Machine-learning estimates, not calculations

GaN (P63mc), Cu migration by the interstitial mechanism, wurtzite, charge +2
functional: estimated DFT (r2SCAN)
migration barrier: 0.89 eV

3C-carborundum (F-43m), Zn diffusing interstitially, neutral charge state
functional: ML-predicted DFT (r2SCAN)
migration barrier: 1.55 eV